According to ML-r2SCAN meta-GGA, Zr6V6Zn3Co2Cu (Amm2) has a reflectivity (633 nm) of 59.6 %.
According to ML-r2SCAN meta-GGA, Sc3TiPt4 (I4/mmm) has a reflectivity (633 nm) of 62.5 %.
According to ML-r2SCAN meta-GGA, Zr2VAgRhW (P-1) has a reflectivity (633 nm) of 58.8 %.
At the ML-r2SCAN meta-GGA level, DyPt2Si2 (P4/nmm) shows a reflectivity (633 nm) of 48.4 %.
At the ML-r²SCAN+rVV10 level, BaRh4Bi12 (Pbcn) shows a reflectivity (633 nm) of 60.0 %.
At the ML-r2SCAN meta-GGA level, Ni5Ga4Pd (P4/mmm) shows a reflectivity (633 nm) of 53.7 %.
At the ML-r2SCAN meta-GGA level, Zr2Hf9Ge (P4/mmm) shows a reflectivity (633 nm) of 60.2 %.
At the ML-r2SCAN meta-GGA level, Mn5Mg2Si2 (Cmce) shows a reflectivity (633 nm) of 54.6 %.
At the ML-r2SCAN meta-GGA level, BaOsGe4 (I4/mcm) shows a reflectivity (633 nm) of 44.9 %.
According to ML-r2SCAN meta-GGA, YNb2Co2 (P-4m2) has a reflectivity (633 nm) of 52.7 %.
According to ML-r2SCAN meta-GGA, ScP (Pm-3m) has a reflectivity (633 nm) of 40.7 %.
At the ML-r2SCAN meta-GGA level, Sr3YSe4 (R-3m) shows a reflectivity (633 nm) of 6.7 %.